Learned estimates of DFT results for real and hypothetical materials:

* Sr2ZrSnO6 (space group #146): ML-r²SCAN shifted to the HSE06 gap RI at 589 nm 1.96
* La7Ta3W4O30 (space group #146): ML-r²SCAN shifted to the HSE06 gap RI at 589 nm 2.23
* FeHfBr6 (space group #15): ML-r²SCAN+U+rVV10 shifted to the HSE06 gap RI at 589 nm 2.11
* Rb2Zn2OS2 (space group #12): ML-r²SCAN shifted to the HSE06 gap RI at 589 nm 2.03
* Mn6O7F5 (space group #37): ML-r²SCAN+U shifted to the HSE06 gap RI at 589 nm 2.28
* SrAu2S4 (space group #88): ML-r²SCAN shifted to the HSE06 gap RI at 589 nm 3.64
* C10H6O2Se2 (space group #14): ML-r²SCAN+rVV10 shifted to the HSE06 gap RI at 589 nm 2.17
* As2P (space group #1): ML-r²SCAN shifted to the HSE06 gap RI at 589 nm 4.25
* AlO(OH) (space group I4/m): ML-r²SCAN shifted to the HSE06 gap RI at 589 nm 1.61
* KCuCO3 (space group #73): ML-r²SCAN shifted to the HSE06 gap RI at 589 nm 1.77
* CsScBF7 (space group #24): ML-r²SCAN shifted to the HSE06 gap RI at 589 nm 1.39
* N3H6AgO7As (space group P-1): ML-r²SCAN+rVV10 shifted to the HSE06 gap RI at 589 nm 1.82